# Estimates from a network trained on simulations for real and hypothetical materials

We ran ML-r2SCAN+rVV10 on amorphous Hf0.69Si0.17Sc0.08B0.06O1.93 (remark: a learned potential made the glass) and found that its density is 7.49 g/cm³.
We ran ML-r2SCAN+rVV10 on CuGaHg2Te4 (110) (space group Pmn21, no. 31) and found that its ionization potential is 4.95 eV.
When Co2La (space group P63/mmc, no. 194) is calculated with ML-PBEsol, the resistivity at 300 K is 83 μΩ cm.
We ran ML-r2SCAN on Al2Cu4Dy3Ge5Nb (space group P-1, no. 2) and found that its resistivity at 300 K is 44.1 μΩ cm.
We ran ML-r2SCAN on Au and In on each other's sites in Nd3Au8In3 (space group Pnnm) (charge: 0) and found that its energy to exchange two nearby atoms is 0.40 eV.
We ran ML-r2SCAN on Al11Hf4Si (001) (space group Pmmm, no. 47) and found that its surface energy is 1.54 J/m².
When Li2PbO3 (space group Pnma) (at 300 K) is calculated with ML-r2SCAN, the isotopically pure lattice thermal conductivity is 2.53 W/(m K).
When a-Hf0.9Si0.1O2 deposited on GaN is calculated with ML-r2SCAN with hybrid band edges (remark: a learned potential made the glass; this method failed a lab check), the electron barrier is 2.10 eV.
When Co3Fe6Pd2Sb3Zr4 (11-20) (space group P-3m1, no. 164) is calculated with ML-RPBE, the adsorption energy of OH by RPBE is -1.42 eV.
When P63mc BeO(10-10) on I41/amd HfSiO4(100) is calculated with ML-r2SCAN+rVV10 with HSE06 band edges, the valence offset (film less substrate) is 0.75 eV.
We ran ML-r2SCAN on Ag5MgSc4 (space group P4/mmm, no. 123) and found that its mean linear thermal expansion at 300 K is 14.4 ppm/K.
We ran ML-r2SCAN on Mg2Te3Zn (space group P42/n, no. 86) and found that its hole mass is 1.09 m_e.
We ran ML-r2SCAN+rVV10 on a neutral chromium vacancy in CrTe3V2 (space group P6322, no. 182) (Cr-rich) and found that its defect formation energy is 0.17 eV.
When R-3 Y6WO12(10-11)/R-3c NaNO3(0001) is calculated with ML-r2SCAN+rVV10 (remark: this method failed a lab check), the work of separation is 0.98 J/m².
When Fm-3m NiSi2(111) on F-43m CdS(110) is calculated with ML-r2SCAN+rVV10 with HSE06 band edges (remark: this method failed a lab check), the electron barrier is 0.24 eV.
When interstitial H in ZrS2 (space group P-3m1) is calculated with ML-HSE06 (remark: further charges may be stable), the transition level above valence band (+1/0) is 1.69 eV.
We ran ML-r2SCAN on Ir15Pd2Sn3Te3V12 (space group P4mm, no. 99) and found that its plasma frequency is 2.77 eV.
When Nb on Si's site in Ba2MgSi2O7 (space group P-421m) is calculated with ML-r2SCAN with HSE06 band edges (remark: further charges may be stable), the transition level above valence band (0/-1) is 5.56 eV.
We ran ML-r2SCAN on Ag2CaMg5 (103) (space group Immm, no. 71) and found that its adsorption energy of OH by r2SCAN is -1.93 eV.
We ran ML-r2SCAN on S in dilute solid solution in W and found that its heat of solution from its element is 2.77 eV.
We ran ML-r2SCAN with HSE06 band edges on β-Ga2O3(100) covered by PtAl2 (remark: this method failed a lab check) and found that its electron barrier is 0.11 eV.
We ran ML-HSE06 on F10Ni3Sr2 (31-2) (space group C2/m, no. 12) (from the bulk band edges) and found that its ionization potential is 8.27 eV.
We ran ML-HSE06 on Ag4AuO32Ru3Se8 (space group C2/m, no. 12) and found that its estimated band gap is 1.07 eV.
We ran ML-r2SCAN on B2GaTi2 (010) (space group Cmmm, no. 65) and found that its work function is 4.30 eV.
When amorphous In62Ag38 oxide is calculated with ML-r2SCAN+rVV10 (remark: a learned potential made the glass), the formation energy is -1.37 eV/atom.
When Pm-3m ZrIr3(111)/P63/mmc Ru(0001) is calculated with ML-r2SCAN+rVV10 (remark: this method failed a lab check), the work of separation is 5.83 J/m².
We ran ML-HSE06 + SOC on the ZnxCd1−xSe (x = 0.5625)/In0.25Al0.4375Ga0.3125As0.8125P0.1875 heterojunction, coherently strained to (001)-oriented InP (remark: this method failed a lab check) and found that its electron barrier from the first layer into the second is 0.36 eV.
When BaCs2O4Si (space group I-42m, no. 121) is calculated with ML-r2SCAN, the energy of formation is -2.58 eV per atom.
We ran ML-r2SCAN on O6PbPd2 (space group C2/c, no. 15) and found that its estimated band gap is 0.74 eV.
When ordered Mg0.5Zn0.5Se (space group Pa-3, no. 205) is calculated with ML-HSEsol (remark: without LO-TO splitting), the top optical phonon is 308 cm⁻¹.
We ran ML-r2SCAN on amorphous Ge0.4Se0.32Te0.28 (remark: a learned potential made the glass) and found that its static dielectric constant is 18.6.
We ran ML-r2SCAN on the (10-17) surface of Zr2VMn3 (space group R-3m) and found that its work function is 3.63 eV.